Estimates for ideal, clean interfaces

{"formula": "chalcopyrite CuInTe2(110) with a rhombohedral Bi(0001) overlayer", "xc": "ML-estimated r2SCAN+rVV10", "remark": "this method failed a lab check: work of separation", "interfacial work of separation [J m⁻²]": 0.28}
{"formula": "cubic ZnSe(110) with a tetragonal BaNb4O6(001) overlayer", "xc": "ML-estimated r2SCAN+rVV10", "remark": "this method failed a lab check: work of separation", "interfacial work of separation [J m⁻²]": 0.64}
{"formula": "I4/mcm SrS2(112) on Fm-3m CoO(100)", "xc": "ML-estimated r2SCAN+rVV10", "interfacial work of separation [J m⁻²]": 1.07}
{"formula": "CsCl-type TbZn(110) with a hexagonal NiAs(10-11) overlayer", "xc": "ML-estimated r2SCAN+rVV10", "interfacial work of separation [J m⁻²]": 2.89}